Surrogate-model predictions

P6_3/mmc Nb2GaC(0001) on an I4/mcm Pt3Ge(211) substrate; ML-r2SCAN+rVV10; W_sep: 5.13 J/m^2
R-3m Sb(0001) on a P-3m1 AgScSe2(10-10) substrate; ML-r2SCAN+rVV10 (remark: this method failed a lab check: work of separation); W_sep: 0.42 J/m^2
Fd-3m MgCu2(111) on a Fm-3m CoSi2(111) substrate; ML-r2SCAN+rVV10; W_sep: 2.97 J/m^2
Fm-3m Au(100) on P42/nmc ZrO2(001); ML-r2SCAN+rVV10 (remark: this method failed a lab check: work of separation); W_sep: 0.65 J/m^2
Pmmn Cu3Ge(001) on an Im-3m Nb(100) substrate; ML-r2SCAN+rVV10; W_sep: 3.61 J/m^2
Pnnm FeSe2(101) on P4/nmm LaOBr(001); ML-r2SCAN+rVV10; W_sep: 0.58 J/m^2
P4_2/mnm MoO2(101) on a P6/mmm YB2(11-20) substrate; ML-r2SCAN+rVV10; W_sep: 2.75 J/m^2
P6_3mc MoN(10-10) on a Fm-3m NaCl(100) substrate; ML-r2SCAN+rVV10 (remark: this method failed a lab check: work of separation); W_sep: 0.58 J/m^2
P6_3/mmc Mg(10-11) on a R-3m Bi2Te2Se(0001) substrate; ML-r2SCAN+rVV10 (remark: this method failed a lab check: work of separation); W_sep: 0.78 J/m^2
Pnma BaI2(100) on a R-3m LiRhO2(0001) substrate; ML-r2SCAN+rVV10; W_sep: 0.35 J/m^2
Pm-3m SrTiO3(100) on Cmc21 SrBi2Ta2O9(100); ML-r2SCAN+rVV10; W_sep: 1.92 J/m^2
C2/m NbSb2(001) on a F-43m BN(100) substrate; ML-r2SCAN+rVV10 (remark: this method failed a lab check: work of separation); W_sep: 2.84 J/m^2